Estimated by a model fitted to DFT

crystal, space group, system, theory, remark, result
silicon, -, nearest-neighbour pair of a vacancy left by a missing Si atom and a single K interstitial, estimated HSE06, shallow levels aren't counted, 0/-1 ionization level above the VBM 0.69 eV
α-Al2O3, -, complex of Ga at an Al site and a La_Al substitution, ML-HSE06, shallow levels aren't counted, transition level above valence band (+1/0) 0.87 eV
4H-SiC, -, O substituting for C and the Cl-on-C substitution on neighbouring sites, estimated HSE06, shallow levels aren't counted, "+3/+2 level, VBM-referenced 1.92 eV"
beta-Si3N4, P63/m, single H interstitial and S on the N sublattice on neighbouring sites, ML-estimated HSE06, shallow levels aren't counted, +2/0 thermodynamic level (from VBM) 2.28 eV
hexagonal La2O3, -, nearest-neighbor pair of a Fe_i interstitial and substitutional Cl on the O sublattice, ML-estimated HSE06, shallow levels aren't counted, transition level above valence band (+5/+4) 0.78 eV
"Hf0.5Zr0.5O2 in hafnia's polar orthorhombic form, with Hf and Zr in alternate (001) planes", -, B_Zr substitutional defect and a single Sc atom replacing Zr on neighbouring sites, estimated HSE06, shallow levels aren't counted, +1/0 charge-state transition energy above the VBM 0.71 eV
monoclinic ZrO2, -, complex of Ge replacing a Zr atom and interstitial C, ML-estimated HSE06, shallow levels aren't counted, E(-2/-4) − E_VBM 4.48 eV
HfO2, Pca21, Fe_Hf substitutional defect and a single La atom replacing Hf side by side, surrogate HSE06, shallow levels aren't counted, location of ε(+1/0) above the valence band edge 0.75 eV